Estimates for ideal, clean interfaces

cubic MgPd(100) on rhombohedral RbHoO2(10-14) by ML-estimated r2SCAN+rVV10 (remark: this method failed a lab check: work of separation) → ideal work of separation (W_sep) 0.9 J m-2
orthorhombic MgB4(001) on hexagonal SrCuAs(10-10) by ML-estimated r2SCAN+rVV10 → ideal work of separation (W_sep) 1.4 J m-2
hexagonal CuS(0001) on rhombohedral NaRhO2(0001) by ML-estimated r2SCAN+rVV10 (remark: this method failed a lab check: work of separation) → ideal work of separation (W_sep) 1.1 J m-2
hexagonal Be(0001) on cubic BaZrO3(110) by ML-estimated r2SCAN+rVV10 (remark: this method failed a lab check: work of separation) → ideal work of separation (W_sep) 1.6 J m-2